Estimates, from a fitted model

For each compound: ML-estimated band gap [eV]; ML-estimated volume per atom [Å³ per atom]; ML-estimated Debye temperature [K]
K2IrS3 (C2/m) | 1.3 23.8 230
Bi1.29Sb0.71Te3 | 0.15 33.0 160
Mg(SbS3)2 (P42/mnm, tetragonal) | 1.7 22.6 270
Li2.6Ag0.4HS | 3.7 12.84 460
Ca2Ge0.5Si0.5 | 1.1 28.2 330
LaB(PO4)2 | 8.1 11.99 520
RbZrBr3 | 1.0 31.3 160
VAg2I0.75N2.25O11 | 2.8 13.32 220
Ga6Al2GeS14 | 3.1 21.7 320
Sn0.2Pb0.8CeSe3 | 0.8 27.4 200
CuAsS3 | 1.7 21.0 250
Mg0.03Zn0.97Mn2O4 | 2.1 10.81 520
Sr2EuBi2 | 0.51 38.3 160
K5H3Se0.5S4.5O14 | 5.4 15.11 280
Ag0.2Na3.8GeTe4 | 1.4 31.3 160
Gd2ZrSnS6Se | 1.3 22.3 270